Properties predicted by machine learning (not calculations).

## InSnP (Imm2)
ML-r²SCAN+rVV10 results
compression modulus: 56 GPa

## C$_4$H$_9$ClN$_2$ (C2/c, #15)
ML-r²SCAN+rVV10 results
hole effective mass m$_h$*: 7 mₑ

## Cs3RbBiH3Au2 (P63/mmc)
ML-r2SCAN results
compression modulus: 13 GPa

## glassy Al-Y-O (cation ratio Al:Y = 64:36)
ML-HSE06 results
remark: a learned potential made the glass
predicted electronic gap counting tail states: 5.2 eV

## Tm$_2$Co$_3$Ge(10$\bar{1}$2) surface (P6$_3$/mmc, #194)
ML-RPBE results
DFT (RPBE) adsorption energy for H*: -0.7 eV

## AgBe₂GaSe₄ (I4̄2m)
ML-GW (G0W0@HSE06) results
predicted band-gap energy: 3.3 eV

## LaZnB3O7 (Cmme), at 300 K
ML-r2SCAN results
lattice thermal conductivity κ$_{pure}$ of isotopically pure material: 9 W m-1 K-1

## ZnCoSi$_2$O$_6$(1 1 0) surface (P$\bar{1}$, #2)
ML-BEEF-vdW, on RPBE's structures results
BEEF-vdW hydrogen adsorption energy E$_{ads}$: 0.5 eV

## GaHfBO$_5$ (P$\bar{1}$, #2)
ML-DD-r²SCANH results
predicted band-gap energy: 7.4 eV

## BeV$_2$O$_6$ (Pnma, #62)
ML-r2SCAN results
formation energy: -2.6 eV per atom

## LaIr2GeAu (I4mm)
ML-PBEsol with spin–orbit coupling results
resistivity ρ at 300 K: 28 μΩ-cm

## B$_2$Se$_3$ (Cc, #9)
ML-HSE06 results
predicted band-gap energy: 2.5 eV

## Li$_2$Cd$_3$Cu$_4$Sn$_3$Te$_3$Se$_9$(2 0 $\bar{1}$) surface (C2/c, #15)
ML-r2SCAN results
r²SCAN ΔE$_{ads}$(N): 1.9 eV

## PtCrO4 (Cm), (010) surface
ML-r2SCAN results
E$_{vac}$ − E$_F$: 6.6 eV

## Na$_2$MnSn$_2$S$_6$(2 0 $\bar{1}$) surface (C2/m, #12)
ML-r2SCAN results
γ$_{surf}$: 0.3 J m⁻²

## Ba$_2$SrB$_6$O$_{12}$ (R$\bar{3}$, #148)
ML-GW (G0W0@r²SCAN) results
predicted band-gap energy: 8.1 eV